Approximate values from a learned model for materials that may not exist

According to ML-DFT-r2SCAN, amorphous Zr64Nb36 (remark: a learned potential made the glass) has a mean coordination of 12.5. According to ML-r2SCAN+rVV10, amorphous C38Ti62 at 1.587 g/cm³ (remark: a learned potential made the glass; the potential biases the coordination) has a mean coordination of 7.4. At the ML-r2SCAN+rVV10 level, non-crystalline Se0.63S0.3Al0.07 (remark: a learned potential made the glass) shows a mean coordination of 2.2. According to ML-DFT-r2SCAN, amorphous Ti82Si12Ta6 (remark: a learned potential made the glass) has a mean coordination of 12.1. At the ML-r2SCAN+rVV10 level, non-crystalline Si-N (32 at.% N, balance Si, mass density 2.550 g cm⁻³) (remark: a learned potential made the glass; the potential biases the coordination) shows a mean coordination of 3.7. According to ML-r2SCAN+rVV10, non-crystalline S0.5Ge0.29Se0.17Si0.04 (remark: a learned potential made the glass) has a mean coordination of 2.6. According to ML-r2SCAN+rVV10, non-crystalline Si-N (49 at.% N, balance Si, mass density 2.738 g cm⁻³) (remark: a learned potential made the glass; the potential biases the coordination) has a mean coordination of 3.5. At the ML-r2SCAN+rVV10 level, amorphous Zr23Se77 (remark: a learned potential made the glass) shows a mean coordination of 3.4. According to ML-r2SCAN+rVV10, amorphous Sb23Si3Te39Se35 (remark: a learned potential made the glass) has a mean coordination of 2.4. At the ML-r2SCAN+rVV10 level, non-crystalline Te0.61Ga0.34Se0.05 (remark: a learned potential made the glass) shows a mean coordination of 3.0. According to ML-r2SCAN+rVV10, non-crystalline silicon-boron-hydrogen (32 at.% Si, 47 at.% B and 21 at.% H, mass density 2.321 g cm⁻³) (remark: a learned potential made the glass; the potential biases the coordination) has a mean coordination of 5.2. At the ML-r2SCAN+rVV10 level, non-crystalline Te0.65Se0.3Ge0.05 (remark: a learned potential made the glass) shows a mean coordination of 2.3. At the ML-r2SCAN+rVV10 level, a-Ag0.4Ge0.35Sn0.25 (remark: a learned potential made the glass) shows a mean coordination of 7.0. According to ML-DFT-r2SCAN, a-Mo0.4Zr0.31Ta0.29 (remark: a learned potential made the glass) has a mean coordination of 12.8. At the ML-r2SCAN+rVV10 level, non-crystalline Si0.6C0.26Fe0.09H0.05 (mass density 1.372 g cm⁻³) (remark: a learned potential made the glass; the potential biases the coordination) shows a mean coordination of 4.1. According to ML-r2SCAN+rVV10, amorphous B59H37N4 at 1.439 g/cm³ (remark: a learned potential made the glass; the potential biases the coordination) has a mean coordination of 5.7. At the ML-r2SCAN+rVV10 level, non-crystalline Ge0.36Te0.35Se0.18S0.11 (remark: a learned potential made the glass) shows a mean coordination of 2.7. At the ML-r2SCAN+rVV10 level, non-crystalline S0.53Ta0.24Te0.15In0.08 (remark: a learned potential made the glass) shows a mean coordination of 4.3. According to ML-DFT-r2SCAN, a-Cu0.52Ta0.38Si0.1 (remark: a learned potential made the glass) has a mean coordination of 12.3. At the ML-r2SCAN+rVV10 level, non-crystalline Ge0.41S0.22Si0.2Sb0.17 (remark: a learned potential made the glass) shows a mean coordination of 3.4. According to ML-r2SCAN+rVV10, non-crystalline C-N-Si (34 at.% N and 16 at.% Si, balance C, mass density 2.348 g cm⁻³) (remark: a learned potential made the glass; the potential biases the coordination) has a mean coordination of 2.9. According to ML-r2SCAN+rVV10, non-crystalline Ge0.45Te0.41Sb0.14 (remark: a learned potential made the glass) has a mean coordination of 3.1. According to ML-r2SCAN+rVV10, non-crystalline B0.63H0.31O0.06 (mass density 1.911 g cm⁻³) (remark: a learned potential made the glass; the potential biases the coordination) has a mean coordination of 5.6. According to ML-r2SCAN+rVV10, non-crystalline Te0.55Ge0.36As0.09 (remark: a learned potential made the glass) has a mean coordination of 2.8. At the ML-r2SCAN+rVV10 level, non-crystalline As0.39Sb0.33Se0.24S0.04 (remark: a learned potential made the glass) shows a mean coordination of 2.8. At the ML-r2SCAN+rVV10 level, non-crystalline Te0.41Ge0.28Ag0.21Sb0.1 (remark: a learned potential made the glass) shows a mean coordination of 4.0. At the ML-r2SCAN+rVV10 level, amorphous Ge40Sb6S24Te30 (remark: a learned potential made the glass) shows a mean coordination of 2.9. At the ML-DFT-r2SCAN level, amorphous W55B31Ta14 (remark: a learned potential made the glass) shows a mean coordination of 11.7. At the ML-DFT-r2SCAN level, non-crystalline Al0.44Ni0.34S0.16Zr0.06 (remark: a learned potential made the glass) shows a mean coordination of 10.2. At the ML-r2SCAN+rVV10 level, amorphous Ga9Sb13Te74Se4 (remark: a learned potential made the glass) shows a mean coordination of 2.6. At the ML-r2SCAN+rVV10 level, amorphous Ge20As5Te48S27 (remark: a learned potential made the glass) shows a mean coordination of 2.5. At the ML-DFT-r2SCAN level, non-crystalline Zr0.64N0.28Ni0.08 (remark: a learned potential made the glass) shows a mean coordination of 10.7.